Surrogate-model predictions

{"formula": "film of Pn-3m Cu₂O(110) on R-3m KBiS₂(10-14)", "xc": "estimated r2SCAN+rVV10", "interfacial work of separation [J/m^2]": 1.34}
{"formula": "film of Pna2₁ ZnGeN₂(010) on Pnma NaMgF₃(010)", "xc": "estimated r2SCAN+rVV10", "interfacial work of separation [J/m^2]": 1.33}
{"formula": "P63/mmc Dy(10-10) on Fm-3m PtIn2(111)", "xc": "estimated r2SCAN+rVV10", "interfacial work of separation [J/m^2]": 2.38}
{"formula": "film of I4₁/amd YSi₂(101) on R-3c CaCO₃(10-14)", "xc": "estimated r2SCAN+rVV10", "remark": "this method failed a lab check: work of separation", "interfacial work of separation [J/m^2]": 0.82}
{"formula": "film of R-3 CaSnF₆(01-12) on R-3 MgTiO₃(0001)", "xc": "estimated r2SCAN+rVV10", "interfacial work of separation [J/m^2]": 0.58}
{"formula": "Cmcm ZrSi2(001) on P21212 As2SO6(001)", "xc": "estimated r2SCAN+rVV10", "remark": "this method failed a lab check: work of separation", "interfacial work of separation [J/m^2]": 1.01}
{"formula": "film of P6₃/mmc Re(10-10) on R-3m CuAlO₂(01-12)", "xc": "estimated r2SCAN+rVV10", "remark": "this method failed a lab check: work of separation", "interfacial work of separation [J/m^2]": 1.94}
{"formula": "film of P6₃/mmc BaAgSb(10-10) on Fd-3m C(100)", "xc": "estimated r2SCAN+rVV10", "interfacial work of separation [J/m^2]": 1.11}
{"formula": "film of Fm-3m NiSi₂(111) on Im-3m Mo(110)", "xc": "estimated r2SCAN+rVV10", "interfacial work of separation [J/m^2]": 3.88}
{"formula": "film of I4/mcm Ta₂Ni(101) on I4₁md NbAs(001)", "xc": "estimated r2SCAN+rVV10", "interfacial work of separation [J/m^2]": 4.86}
{"formula": "film of I4₁/a SrAu₂O₄(112) on Fm-3m SrSe(100)", "xc": "estimated r2SCAN+rVV10", "interfacial work of separation [J/m^2]": 0.86}
{"formula": "film of Cmcm TlI(010) on Fm-3m Mg₂Sn(110)", "xc": "estimated r2SCAN+rVV10", "interfacial work of separation [J/m^2]": 0.55}
{"formula": "film of Fm-3m MgO(100) on R-3m LiRhO₂(10-14)", "xc": "estimated r2SCAN+rVV10", "interfacial work of separation [J/m^2]": 2.76}
{"formula": "film of I4₁md NbP(001) on R-3m KBiS₂(11-20)", "xc": "estimated r2SCAN+rVV10", "remark": "this method failed a lab check: work of separation", "interfacial work of separation [J/m^2]": 1.85}
{"formula": "film of I-42d MgSiAs₂(110) on I-42d CuGaSe₂(110)", "xc": "estimated r2SCAN+rVV10", "interfacial work of separation [J/m^2]": 0.62}
{"formula": "Pm-3m VTc(100) on R-3m RbSmO2(0001)", "xc": "estimated r2SCAN+rVV10", "remark": "this method failed a lab check: work of separation", "interfacial work of separation [J/m^2]": 0.41}